Properties predicted by machine learning for possibly hypothetical materials.

Crystal, Space group, System, Functional, Result
Be2CuGaS4, No. 121, calculated at 300 K, ML-r2SCAN+rVV10, lattice thermal conductivity κl in the absence of isotopic disorder 21 W/m·K
Ac2Th2Be2CrN7, Pbcm, at 300 K, ML-r2SCAN, lattice thermal conductivity κl in the absence of isotopic disorder 5 W/m·K
As6BiIn7Te6, No. 62, calculated at 300 K, ML-r2SCAN+rVV10, lattice thermal conductivity κl in the absence of isotopic disorder 1.4 W/m·K
Ca4PAsO, I4mm, at 300 K, ML-r2SCAN, lattice thermal conductivity κl in the absence of isotopic disorder 2.5 W/m·K
ordered Cs0.5K0.5VBiCl6, No. 15, calculated at 300 K, ML-r2SCAN+U, lattice thermal conductivity κl in the absence of isotopic disorder 0.5 W/m·K
O5Sr2Y2, No. 12, calculated at 300 K, ML-r2SCAN, lattice thermal conductivity κl in the absence of isotopic disorder 7 W/m·K
Ge2S2Te, No. 9, -, ML-r2SCAN+rVV10, direction-averaged phonon thermal conductivity of the isotopically pure crystal at room temperature from the Boltzmann transport equation with r2SCAN 0.6 W/m·K
Al2Na3O5SbSr, No. 160, calculated at 300 K, ML-r2SCAN+rVV10, lattice thermal conductivity κl in the absence of isotopic disorder 3 W/m·K
InGeO3, C2/m, -, ML-r2SCAN+rVV10, direction-averaged phonon thermal conductivity of the isotopically pure crystal at room temperature from the Boltzmann transport equation with r2SCAN 15 W/m·K
Rb3La2YSe6, C2/m, -, ML-r2SCAN+rVV10, direction-averaged phonon thermal conductivity of the isotopically pure crystal at room temperature from the Boltzmann transport equation with r2SCAN 2.3 W/m·K
Mg2InSbN4, Pmn21, -, ML-r2SCAN, direction-averaged phonon thermal conductivity of the isotopically pure crystal at room temperature from the Boltzmann transport equation with r2SCAN 51 W/m·K
Cs3GdCr2O6, P-3m1, at 300 K, ML-r2SCAN, lattice thermal conductivity κl in the absence of isotopic disorder 4 W/m·K
Tl2Ca2Pb2Mg3Te4Se16, I-42d, temperature: 300, ML-r2SCAN, direction-averaged phonon thermal conductivity of the isotopically pure crystal at room temperature from the Boltzmann transport equation with r2SCAN 0.4 W/m·K
Gd2O12W3, No. 60, calculated at 300 K, ML-r2SCAN+U, lattice thermal conductivity κl in the absence of isotopic disorder 1.1 W/m·K
CuK2S4V, No. 70, calculated at 300 K, ML-r2SCAN+rVV10, lattice thermal conductivity κl in the absence of isotopic disorder 1.1 W/m·K
AgInSe4Sn, No. 82, -, ML-r2SCAN+rVV10, direction-averaged phonon thermal conductivity of the isotopically pure crystal at room temperature from the Boltzmann transport equation with r2SCAN 1.9 W/m·K
ordered Sn15Cd0.5Zn0.5O16, No. 123, -, ML-r2SCAN, direction-averaged phonon thermal conductivity of the isotopically pure crystal at room temperature from the Boltzmann transport equation with r2SCAN 3 W/m·K
Br2Ca, No. 62, calculated at 300 K, ML-r2SCAN+rVV10, lattice thermal conductivity κl in the absence of isotopic disorder 1.3 W/m·K
O6SeY2, No. 19, calculated at 300 K, ML-r2SCAN, lattice thermal conductivity κl in the absence of isotopic disorder 4 W/m·K
Al4As8Ga6SiTe, No. 1, -, ML-r2SCAN+rVV10, direction-averaged phonon thermal conductivity of the isotopically pure crystal at room temperature from the Boltzmann transport equation with r2SCAN 24 W/m·K
CaP2, Pna21, at 300 K, ML-r2SCAN, lattice thermal conductivity κl in the absence of isotopic disorder 2.2 W/m·K
CaO6PtW, No. 176, calculated at 300 K, ML-r2SCAN, lattice thermal conductivity κl in the absence of isotopic disorder 7 W/m·K
Al2GeSb4Zn, No. 82, temperature: 300, ML-r2SCAN+rVV10, direction-averaged phonon thermal conductivity of the isotopically pure crystal at room temperature from the Boltzmann transport equation with r2SCAN 29 W/m·K
Tl3LaO6, C2/m, temperature: 300, ML-r2SCAN, direction-averaged phonon thermal conductivity of the isotopically pure crystal at room temperature from the Boltzmann transport equation with r2SCAN 3 W/m·K
Lu2Mo3O12, No. 15, calculated at 300 K, ML-r2SCAN, lattice thermal conductivity κl in the absence of isotopic disorder 1.5 W/m·K
GaGeN3Zn, No. 33, -, ML-r2SCAN, direction-averaged phonon thermal conductivity of the isotopically pure crystal at room temperature from the Boltzmann transport equation with r2SCAN 80 W/m·K
O3Pb2Zn, No. 119, temperature: 300, ML-r2SCAN, direction-averaged phonon thermal conductivity of the isotopically pure crystal at room temperature from the Boltzmann transport equation with r2SCAN 2.4 W/m·K
CaSb2Sr2, No. 72, calculated at 300 K, ML-r2SCAN+rVV10, lattice thermal conductivity κl in the absence of isotopic disorder 1.4 W/m·K
CrLiO8S2, No. 147, calculated at 300 K, ML-r2SCAN+U, lattice thermal conductivity κl in the absence of isotopic disorder 2.9 W/m·K
CsO6TaW, No. 46, calculated at 300 K, ML-r2SCAN, lattice thermal conductivity κl in the absence of isotopic disorder 2.0 W/m·K
BiCsNa3PSn, No. 35, temperature: 300, ML-r2SCAN, direction-averaged phonon thermal conductivity of the isotopically pure crystal at room temperature from the Boltzmann transport equation with r2SCAN 0.6 W/m·K
In9Li3P3ScSe12, No. 12, -, ML-r2SCAN+rVV10, direction-averaged phonon thermal conductivity of the isotopically pure crystal at room temperature from the Boltzmann transport equation with r2SCAN 1.8 W/m·K